Surrogate-model predictions

Q: What does ML-HSE06 give for a complex of Ca occupying one Hf site and Te at a site normally held by O at nearest-neighbour separation in ferroelectric orthorhombic HfO2 (remark: shallow levels aren't counted)?
A: The ε(-2/-4) above the valence band maximum is 5.86 eV.

Task: estimate the ML-predicted HSE06 result for the Cu interstitial with a single N atom replacing O as its nearest neighbour in α-quartz SiO2 (remark: shallow levels aren't counted).
Answer: transition level above valence band (+1/0) 3.06 eV